Ba2LaReO6 [Fm-3m] / ML-r2SCAN / modulus of elasticity in tension: 116 GPa